Ba₂YGaTe₅ (#14) | ML-r²SCAN | electron effective mass 0.45 m_e
Al₄Ge₃O₁₂ (#15) | ML-HSE06 with spin-orbit coupling where it matters, over all directions | electron effective mass 0.40 m_e
HgS (#225) | ML-r²SCAN+rVV10 | mean linear thermal expansion at 300 K 20.8 ppm/K
amorphous As65Y32La3 oxide | ML-r²SCAN (remark: a learned potential made the glass) | formation energy -2.51 eV/atom